Predictions of a model fitted to DFT for materials that may not exist:

Task: estimate the ML-HSE06 with spin–orbit coupling result for the In0.5Al0.5As0.3125Sb0.6875/InAs interface on a (001) GaSb substrate (remark: this method failed a lab check).
Answer: valence band offset Ev(In0.5Al0.5As0.3125Sb0.6875) − Ev(InAs) 0.3 eV

Q: What does ML-r²SCAN+rVV10 with HSE06 band edges give for the Zn(10-10)/ML PbI2 contact (remark: this method failed a lab check)?
A: The Schottky barrier to the conduction band is 0.0 eV.

Q: What does ML-r²SCAN give for Sr6La2YAl8Zn4 (I-4m2, no. 119)?
A: The K0 is 41 GPa.

Task: estimate the ML-r²SCAN result for Nd2MgGeO6 (R-3, no. 148).
Answer: ε∞ (r2SCAN) 4.2

Task: estimate the ML-r²SCAN result for Zr4Cu9Si2Ni6 (C2/m).
Answer: formation energy from the elements -0.4 eV per atom

Task: estimate the ML-r²SCAN+rVV10 result for melt-quenched amorphous titanium aluminum oxide (Al/(Ti+Al) = 0.11) (remark: a learned potential made the glass).
Answer: tensile modulus 128 GPa

Q: What does ML-r²SCAN+rVV10 with HSE06 band edges give for Li(110)/SiO2(001) (α-cristobalite structure)?
A: The Schottky barrier to the conduction band is 2.1 eV.

Q: What does ML-r²SCAN give for V3NiP2 (Pmn2_1, no. 31)?
A: The K0 is 197 GPa.

Task: estimate the ML-r²SCAN+rVV10 result for amorphous Hf75Ni25 oxide (remark: a learned potential made the glass).
Answer: density ρ 9.0 g cm⁻³

Task: estimate the ML-HSE06 result for HfTi2Cd9N12 (C2).
Answer: predicted bandgap energy 0.8 eV

Q: What does ML-r²SCAN with HSE06 band edges give for the NbGe2/AlN(10-10) contact (remark: this method failed a lab check)?
A: The Schottky barrier to the conduction band is 2.4 eV.

Q: What does ML-r²SCAN with HSE06's shift give for melt-quenched amorphous NbZrSiOx (Nb:Zr:Si = 61:35:4) (remark: a learned potential made the glass; this method failed a lab check)?
A: The predicted optical band gap (Tauc) is 4.3 eV.

Task: estimate the ML-r²SCAN result for a neutral Mg vacancy in MgHf2Zn3 (P4/mmm) (Mg-rich).
Answer: defect formation energy 1.3 eV

Task: estimate the ML-r²SCAN result for Li2ThTe3 (C2/m, no. 12).
Answer: hole mass 0.9 m_0

Q: What does ML-r²SCAN+rVV10 with HSE06 band edges give for Fm-3m YP(100) on P3221 SiO2(01-11) (remark: this method failed a lab check)?
A: The Schottky barrier to the conduction band is 3.5 eV.

Q: What does ML-r²SCAN+rVV10 give for amorphous Sb30Ge23Se47 (remark: a learned potential made the glass)?
A: The density ρ is 5.1 g cm⁻³.